Machine-learning estimates, not calculations

We ran ML-estimated HSE06 on the Fe_B-Ti_B complex in zinc-blende BAs and found that its pair binding energy at total charge +2 is -0.11 eV.
We ran ML-predicted HSE06 on the Co_i-H_i complex in zinc-blende ZnS [F-43m] and found that its binding energy (positive if they attract) (Co_i(+1) + H_i(-1) → Co_i–H_i(0)) is 1.09 eV.
We ran ML-estimated HSE06 on a nearest-neighbor pair of a P atom occupying an Al site and Cl in place of one O atom in α-Al2O3 [R-3c] and found that its energy gain upon Cl_O(-1) + P_Al(-4) → Cl_O–P_Al(-5) is 2.82 eV.
We ran estimated HSE06 on a single P vacancy paired with F on the P sublattice at nearest-neighbour distance in zinc-blende InP and found that its binding energy for F_P(+1) + v_P(-1) → F_P–v_P(0) is 0.95 eV.
We ran ML-predicted HSE06 on Ag on Si's site next to Au on Si's site in silicon and found that its E_B (neutral) is 1.72 eV.
When the P_Si-V_Si pair in zinc-blende SiC is calculated with ML-estimated HSE06, the binding energy with pair and constituents neutral is 1.54 eV.
When the Cd_Hf-O_i pair in monoclinic HfO2 [P21/c] is calculated with ML-estimated HSE06, the pair binding energy at total charge -4 is -0.55 eV.
We ran surrogate HSE06 on the Cu_i defect as a nearest neighbour of a vacancy on the Hf sublattice in zircon-type HfSiO4 and found that its binding energy (positive if they attract) (Fermi level at the valence band's top) is 0.48 eV.
When Zn replacing a Si atom beside B in place of one Si atom in beta-Si3N4 is calculated with estimated HSE06, the binding energy associated with B_Si(-1) + Zn_Si(-2) → B_Si–Zn_Si(-3) is -1.05 eV.
When Mg on W's site next to Mo on W's site in 2H-WSe2 is calculated with surrogate HSE06, the E_B (neutral) is 0.07 eV.
When a nearest-neighbor pair of interstitial Cl and a vacancy on the O site in cubic Sc2O3 is calculated with ML-HSE06, the binding energy (attraction positive) for v_O(+2) + Cl_i(0) → v_O–Cl_i(+2) is 1.26 eV.
We ran ML-predicted HSE06 hybrid DFT on a pair made of substitutional Sr on the Al site and an interstitial vanadium atom in Al1 N1 and found that its Eb (positive = bound) for neutral pair from neutral constituents is 4.1 eV.
We ran ML-estimated HSE06 on a complex of Ag in place of one Ga atom and interstitial Cu in wurtzite GaN and found that its Fermi-level-dependent binding energy at mid-gap is 1.71 eV.
When the nearest-neighbour pair of Si on the Zn sublattice and Y on the Zn sublattice in wurtzite ZnO is calculated with ML-HSE06, the binding energy associated with Si_Zn(+2) + Y_Zn(+1) → Si_Zn–Y_Zn(+3) is -0.87 eV.
We ran ML-HSE06 on substitutional Ca on the In sublattice beside C on the In site in bixbyite In2O3 and found that its complex binding energy, C_In(+1) + Ca_In(-1) → C_In–Ca_In(0) is 0.97 eV.
When the H interstitial paired with La on the Ga sublattice at nearest-neighbour distance in β-Ga2O3 [C2/m] is calculated with ML-HSE06, the binding energy (attraction positive) for La_Ga(+1) + H_i(+1) → La_Ga–H_i(+2) is -0.06 eV.
When a nearest-neighbor pair of an O atom at an interstitial site and a Fe interstitial in diamond-cubic Ge [Fd-3m] is calculated with estimated HSE06, the stabilization energy of the pair in Fe_i(+1) + O_i(0) → Fe_i–O_i(+1) is 0.41 eV.
We ran ML-predicted HSE06 on a complex of Ba at a B site and a B atom at an interstitial site in h-BN and found that its Fermi-level-dependent binding energy at the valence band's top is 1.36 eV.
We ran ML-estimated HSE06 on the Al_Sn-Li_i complex in rutile SnO2 [P42/mnm] and found that its binding energy of the 0 complex is 0.73 eV.
When the nearest-neighbour pair of Nb substituting for Si and Cu occupying one Si site in α-quartz SiO2 is calculated with ML-predicted HSE06, the binding energy (positive if they attract) (Cu_Si(-2) + Nb_Si(0) → Cu_Si–Nb_Si(-2)) is 2.71 eV.
When the Mo vacancy paired with the N_i defect at nearest-neighbour distance in bulk 2H-MoS2 is calculated with estimated HSE06, the energy released by the reaction v_Mo(-2) + N_i(0) → v_Mo–N_i(-2) is 1.99 eV.
When the Ba_Ge-C_i pair in quartz-type GeO2 is calculated with ML-predicted HSE06, the association energy for Ba_Ge(0) + C_i(+2) → Ba_Ge–C_i(+2) is 2.09 eV.
When interstitial H next to interstitial Mn in diamond is calculated with ML-estimated HSE06, the pair binding energy for a Fermi level at mid-gap is 2.88 eV.
When C on Zr's site next to F on O's site in monoclinic ZrO2 [P21/c] is calculated with ML-HSE06, the binding energy, neutral complex from neutral partners is 1.57 eV.
When one F atom in place of a host Te atom as a nearest neighbour of In substituting for Zn in zinc-blende ZnTe is calculated with ML-predicted HSE06, the charge-conserving binding energy for F_Te(+1) + In_Zn(+1) → F_Te–In_Zn(+2) is -0.09 eV.
We ran surrogate HSE06 on one N atom in place of a host O atom next to C substituting for O in α-SnO [P4/nmm] and found that its complex binding energy, C_O(+4) + N_O(-1) → C_O–N_O(+3) is 2.19 eV.
We ran surrogate HSE06 on a complex of a Ge atom occupying a Hf site and Zn substituting for Hf in Hf0.5Zr0.5O2 in hafnia's polar orthorhombic form, with Hf and Zr in alternate (001) planes and found that its energy lowering upon pairing, Ge_Hf(+1) + Zn_Hf(+1) → Ge_Hf–Zn_Hf(+2) is 0.45 eV.
We ran surrogate HSE06 on C replacing a Ga atom paired with In on the Ga site in zinc-blende GaP and found that its binding energy of the neutral pair is 0.23 eV.
We ran surrogate HSE06 on a nearest-neighbor pair of Ti in place of one Al atom and substitutional Be on the La sublattice in rhombohedral LaAlO3 and found that its binding energy of the complex formed via Be_La(-3) + Ti_Al(0) → Be_La–Ti_Al(-3) is 0.49 eV.
When B at a site normally held by Zr adjacent to the Zn-on-Zr substitution in zircon, ZrSiO4 is calculated with ML-estimated HSE06, the binding energy of the neutral pair is 1.07 eV.
We ran estimated HSE06 on a calcium atom occupying a gallium site next to an extra, interstitial hydrogen atom in InGaZnO4 [P2/m] (an ordered alloy) and found that its neutral binding energy is 3.21 eV.
When a nearest-neighbor pair of a Co atom at an interstitial site and C in place of one As atom in cubic GaAs is calculated with ML-predicted HSE06, the association energy for C_As(-1) + Co_i(+1) → C_As–Co_i(0) is 0.47 eV.